# ML estimates for real and hypothetical materials (not simulated directly)

formula & method & remark & ΔE$_{c}$ (Al$_{0.625}$Ga$_{0.375}$As$_{0.75}$P$_{0.25}$ relative to In$_{0.125}$Ga$_{0.875}$As) [eV] \\
\hline
In0.125Ga0.875As/Al0.625Ga0.375As0.75P0.25 on GaAs(001) & ML-HSE06 with spin–orbit coupling & this method failed a lab check & 0.32 \\